Neural-network predictions for possibly hypothetical materials (not first-principles results).

ML-r2SCAN+U gives triclinic TiLa3O6 (P1, triclinic) an estimated band gap Eg of 1.32 eV.

ML-r²SCAN predicts that orthorhombic CaMg2N2 (Amm2, orthorhombic) has an estimated band gap Eg of 2.06 eV.

ML-r2SCAN+rVV10 predicts that double-layer Hf5P2Te4 (remark: this method failed a lab check) has an interlayer separation energy of 0.379 J m-2.

ML-r2SCAN+rVV10 with HSE06 band edges predicts that an I-42d CuAlSe2(101)/P-4m2 Ga2AsP(100) [zincblende (110)] heterostructure has a VBO (film relative to the substrate) of -0.41 eV.

ML-r²SCAN predicts that the Ag_Al + Al_Ag antisite pair in orthorhombic AlAgTi (Imma, orthorhombic) (charge: 0) has a total energy change on exchanging the positions of two nearby atoms of 0.47 eV.

ML-r²SCAN gives a dilute Pt solute in In (I4/mmm) a dissolution energy from the elemental solute of -0.41 eV.

ML-r2SCAN with hybrid band edges gives amorphous N2O5 on InGaAs2 (remark: a learned potential made the glass; this method failed a lab check) a CBO (insulator relative to the semiconductor) of 3.13 eV.

ML-r²SCAN gives an amorphous SiO2–HfO2 dielectric stack incorporating a layer of Ac–Nb–O with cation fractions of 75% Ac and 25% Nb (remark: a learned potential made the glass; this method failed a lab check; the HfO2 is largely crystalline) a change in threshold voltage of -0.502 V.

ML-r²SCAN predicts that the (010) surface of C17H18OS2 (Iba2) (from the bulk band edges) has an IP of 4.89 eV.

ML-r2SCAN+rVV10 predicts that Na3Ag3Sb2 (R-3m) has a bulk modulus of 34.2 GPa.

ML-r²SCAN gives CaZr16Ti2OsO39 (Pmma) an electron band mass of 7.1 mₑ.

ML-HSE06+SOC gives the interface of InAs with Hg0.5625Cd0.4375S0.4375Se0.5625, pseudomorphic on GaSb(001) (remark: this method failed a lab check) a VBO (first layer relative to the second layer) of 0.48 eV.

ML-r²SCAN gives the (111) surface of La3Cu (Pm-3m) a surface energy per unit area of 0.74 J m-2.

ML-r2SCAN with HSE06 band edges predicts that Ca2In on 4H-SiC(0001) (remark: this method failed a lab check) has an Ec − EF at the interface of 1.19 eV.

ML-r2SCAN with HSE06 band edges predicts that Ca-site Ac in cuspidine (Ca4Si2O7F2) (in the growth that favours it most) (remark: further charges may be stable) has a formation energy for EF in the middle of the band gap of -0.74 eV.

ML-r²SCAN predicts that cubic PdS2 (palladium disulfide) (Fd-3m, cubic) has a static relative permittivity of 16.0.

ML-r2SCAN+rVV10 predicts that Co(0001) deposited on W2C(101) (remark: this method failed a lab check) has a work of separation (WoS) of 4.16 J m-2.

ML-r²SCAN predicts that Zn2Cd5Hg3Se4S6 (I212121) has a r2SCAN-calculated ε_inf of 7.28.

ML-r2SCAN with HSE06's shift predicts that non-crystalline Zr0.74B0.26O0.73N0.76 (remark: a learned potential made the glass; this method failed a lab check) has an estimated optical gap E_opt from Tauc extrapolation of 3.17 eV.

ML-r²SCAN gives triclinic Ag3Pt2Pd4 (P-1, triclinic) a free-carrier plasma frequency of 4.25 eV.

ML-r2SCAN with HSE06 band edges gives Ge-site Sb in chalcopyrite magnesium germanium phosphide (in the growth that favours it most) (remark: further charges may be stable) a formation energy for EF in the middle of the band gap of 1.10 eV.

ML-r2SCAN with HSE06's shift gives amorphous B74Mg14Si12 oxide (remark: a learned potential made the glass; this method failed a lab check) an estimated optical gap E_opt from Tauc extrapolation of 7.42 eV.

ML-r2SCAN+rVV10 with HSE06 band edges predicts that Fm-3m Ag(100) deposited on Cmc2_1 Mg2PN3(100) (remark: this method failed a lab check) has an Ec − EF at the interface of 3.57 eV.

ML-r2SCAN+rVV10 predicts that monoclinic RuCa2O5 (P2_1/c, monoclinic) has a bulk modulus of 102 GPa.